{"compound": "orthorhombic perovskite SrHfO3", "space_group": "Pnma, no. 62", "system": "(001) face, from the bulk band edges", "method": "ML-HSE06 hybrid DFT", "VBM depth below vacuum [eV]": 6.96}
{"compound": "AlN(000-1)/Sb interface", "method": "ML-r2SCAN meta-GGA", "interfacial energy [J m-2]": 1.94}